A fitted model's guesses for real and hypothetical materials:

ML-r2SCAN+rVV10 predicts that the NbB (010) (CrB structure)/Ir (111) interface (remark: this method failed a lab check) has a work of separation (WoS) of 5.44 J m⁻².
ML-r2SCAN+rVV10 gives the cubic Sc₃OC (310) surface (space group Pm-3m) a work function Φ of 2.99 eV.
ML-RPBE gives the tetragonal AlGa₂Zr₅ (101) surface (space group I4/mcm) a DFT (RPBE) adsorption energy for S* of -3.43 eV.
ML-r²SCAN gives melt-quenched amorphous 55Y₂O₃-45Nb₂O₅ (mol%) (remark: a learned potential made the glass) an ε_s of 21.3.
ML-r²SCAN predicts that trigonal BaVTeNi₆ (space group P-31c) (remark: without LO-TO splitting) has a highest-frequency Γ mode without LO–TO splitting of 301 cm⁻¹.
ML-r²SCAN gives cubic Y₆Se₂O₁₅ (space group I-43m) an ε(0) of 15.9.
ML-r²SCAN predicts that orthorhombic CuScOS (space group Pmmn) has an electron effective mass of 1.51 m0.
ML-r²SCAN gives a-W₆₃Si₂₆Cu₁₁ (remark: a learned potential made the glass; the modulus is about 15% above a fully relaxed glass's) a modulus of elasticity in tension of 214 GPa.
ML-r2SCAN+rVV10 gives monoclinic LiAs₅O₁₂ (space group Pm) a bulk modulus B of 82 GPa.
ML-r²SCAN gives tetragonal MgSrSbF (space group P4/nmm) (remark: without LO-TO splitting) a highest-frequency Γ mode without LO–TO splitting of 302 cm⁻¹.
ML-r2SCAN+rVV10 gives monolayer Bi2Te3 on RuAl(110) an unrelaxed W_sep of 2.33 J m⁻².
ML-r²SCAN predicts that Nb2Al2SiNi4Pd3Rh12 (space group P-4m2) has a bulk modulus B of 234 GPa.
an ML model of the study of adsorption in HSE06 (starting from r2SCAN's structures) gives the monoclinic GeNi₅ (20-1) surface (space group C2/m) a DFT-HSE06 adsorption energy of atomic hydrogen of -0.79 eV.
ML-GGA-PBEsol gives the (110) surface of ScTi4TaGe4 (space group P4/m) a surface energy of 1.91 J m⁻².
ML-r²SCAN predicts that amorphous Ni84P16 (remark: a learned potential made the glass; the modulus is about 15% above a fully relaxed glass's) has a modulus of elasticity in tension of 119 GPa.
ML-r²SCAN gives Zr in Mo at 600 K a ΔG_seg (bulk → GB) of -0.62 eV.
ML-r2SCAN with hybrid band edges predicts that Nb₀.₉Er₀.₁O₂.₄ deposited on GaN (remark: a learned potential made the glass; this method failed a lab check; 4f levels left out) has a conduction band offset (CBO, barrier for electrons) of 0.84 eV.
ML-HSE gives the rhombohedral PbMnO₃ (0001) surface (space group R-3) (from the bulk band edges) an E_vac − E_VBM of 4.80 eV.
ML-r²SCAN gives monoclinic GaURb₃NF₇ (space group P2₁/c) (remark: without LO-TO splitting) a highest-frequency Γ mode without LO–TO splitting of 692 cm⁻¹.
ML-r2SCAN+D3 predicts that melt-quenched amorphous Ge₁₇Sb₅S₇₈ (remark: a learned potential made the glass) has a formation energy of -0.12 eV atom⁻¹.
ML-r²SCAN predicts that hexagonal Zr₅As₃ (space group P6₃/mcm) has a G of 54 GPa.
ML-HSE gives N on As's site in ZnAs2 (space group P43212) (remark: further charges may be stable) an acceptor ionization energy (-/0) of 1.49 eV.
an ML model of the study of adsorption in HSE06+D4 (starting from r2SCAN+rVV10's structures) gives the tetragonal Ni₅Sc₄Ca (104) surface (space group P4/mmm) an adsorption energy E_ads of CO calculated using HSE06 with the D4 dispersion correction of -2.46 eV.
ML-r2SCAN+rVV10 gives Pb3Ga3Ge2SbO14 (space group P321) an ε(0) of 23.6.